Estimates for ideal, clean interfaces

{"formula": "I4/mcm Hf2Si(001) on P21/c Ba3P14(010)", "xc": "ML-r2SCAN+rVV10", "remark": "this method failed a lab check: work of separation", "interface separation energy [J/m²]": 2.86}
{"formula": "R-3m Bi(0001) on P-3m1 SnSe2(0001)", "xc": "ML-r2SCAN+rVV10", "remark": "this method failed a lab check: work of separation", "interface separation energy [J/m²]": 0.35}
{"formula": "Mo (110)/ZrSe3 (001) interface", "xc": "ML-r2SCAN+rVV10", "remark": "this method failed a lab check: work of separation", "interface separation energy [J/m²]": 2.16}
{"formula": "P-6m2 ZrTe(10-10) on P4/mmm TiAl(001)", "xc": "ML-r2SCAN+rVV10", "interface separation energy [J/m²]": 2.31}
{"formula": "Cu3Al (100)/Ni3B (001) interface", "xc": "ML-r2SCAN+rVV10", "interface separation energy [J/m²]": 3.9}
{"formula": "P-6c2 BaTiSi3O9(0001) on R-3m Ba2NF(0001)", "xc": "ML-r2SCAN+rVV10", "interface separation energy [J/m²]": 1.44}
{"formula": "Fm-3m Au(100) on P-3m1 Sc2C(01-11)", "xc": "ML-r2SCAN+rVV10", "interface separation energy [J/m²]": 2.85}
{"formula": "ZrRh3 (100)/SrPd5 (0001) interface", "xc": "ML-r2SCAN+rVV10", "interface separation energy [J/m²]": 4.43}
{"formula": "TaN (11-20) (P-6m2)/LaSe (100) interface", "xc": "ML-r2SCAN+rVV10", "interface separation energy [J/m²]": 2.11}
{"formula": "ZrSi2 (010)/Sr3V2O8 (01-12) interface", "xc": "ML-r2SCAN+rVV10", "remark": "this method failed a lab check: work of separation", "interface separation energy [J/m²]": 1.35}
{"formula": "R-3c LaCuO3(01-12) on Fm-3m Al(100)", "xc": "ML-r2SCAN+rVV10", "interface separation energy [J/m²]": 7.15}
{"formula": "P213 RhSi(100) on P63/mmc Hf2S(10-12)", "xc": "ML-r2SCAN+rVV10", "interface separation energy [J/m²]": 3.45}